## LaAgMg2S4 (space group Cmcm, No. 63)
ML-r2SCAN results
mean electron effective mass: 0.77 m_e

## Sr5SnTe6 (space group C2/m)
ML-r2SCAN+rVV10 results
mean electron effective mass: 0.37 m_e

## Ba7In5Sb3As6 (space group P2_1/m, No. 11)
ML-r2SCAN results
mean electron effective mass: 0.35 m_e

## SrScRhS4 (space group P21/m)
ML-r2SCAN+rVV10 results
mean electron effective mass: 0.77 m_e

## Ba6TbNd3Ta4O22 (space group C2/m)
ML-r2SCAN results
mean electron effective mass: 0.95 m_e

## CTe (space group Pnma, No. 62)
ML-r2SCAN+rVV10 results
mean electron effective mass: 0.39 m_e

## MgZnS2 (space group P-4m2, No. 115)
ML-r2SCAN+rVV10, without spin-orbit coupling, over all directions results
mean electron effective mass: 0.243 m_e

## C8H16Au2N8Ge (space group C2/m, No. 12)
ML-r2SCAN+rVV10 results
mean electron effective mass: 0.61 m_e

## Sr16Mo12O39 (space group P1, No. 1)
ML-r2SCAN+U results
mean electron effective mass: 3.9 m_e

## MgSO4·11H2O (space group P-1, No. 2), carriers: both
ML-HSE06 with spin-orbit coupling where it matters, over all directions results
mean electron effective mass: 0.53 m_e

## As4MgO8 (space group P1)
ML-r2SCAN results
mean electron effective mass: 1.51 m_e

## HgHF (space group P4/nmm, No. 129)
ML-r2SCAN results
mean electron effective mass: 0.32 m_e

## ScMoSbO6 (space group P-1)
ML-r2SCAN results
mean electron effective mass: 3.8 m_e

## K2Na2UGa3S8 (space group R3)
ML-r2SCAN+rVV10 results
mean electron effective mass: 1.31 m_e

## SrNd4Si3O13 (space group P6_3, No. 173)
ML-r2SCAN results
mean electron effective mass: 2.48 m_e

## BaRaCd2Se2O2 (space group Cmcm, No. 63)
ML-r2SCAN results
mean electron effective mass: 0.238 m_e